Within an ML model of a learned potential, non-crystalline Si27.36Ta7.46Al0.71O44.48N19.98 is found to have a mass per unit volume of 3.75 g/cm^3.
Within ML-HSE06, Ba on K's site in CsKCu2TeS in Pmmn (remark: further charges may be stable) is found to have an acceptor ionization energy (0/-) of 2.41 eV.